Estimates, from a fitted model

# ML-estimated band gap [eV]; ML-estimated bulk modulus [gigapascals]; ML-estimated highest optical mode frequency [cm⁻¹]; ML-estimated thermal conductivity [W/m·K]; ML-estimated Debye characteristic temperature [K]
ScNbS4, 1.4 49.6 413 3.11 307
monoclinic Na4Mg(InSe3)2 (C2), 2.6 27.0 292 0.98 193
Sr3Hf2SiO9, 6.0 165 924 3.11 488
Ag0.7K0.3AuCl4, 1.9 18.8 348 0.64 135
Zr0.97Hf0.03O2, 5.3 178 745 6.2 578
Ba1.88Sr0.12ScSbO6, 4.2 158 759 4.96 522
LiSc5Ba0.92Eu0.08O9, 5.2 140 757 2.60 550
In3Te2.7Se0.3As, 0.8 32.7 222 1.05 176
Sr0.12Pb0.88Se (Fm-3m), 0.49 51 76.6 0.95 176
monoclinic TePdO3 (C2/m), 2.2 37.0 709 4.83 235
Cu6WC6N6O5, 3.0 19.4 2229 1.69 212
Ru0.92Mo0.08S1.9, 1.4 183 468 13.9 517
AgAlSiO4, 4.5 83 1058 2.05 396
SrCuS0.99O0.01F, 3.1 75 338 1.69 341
trigonal Li2SbO3 (P321), 3.5 77 692 3.01 465
Cs2NbCuTe4, 1.5 15.2 256 0.80 124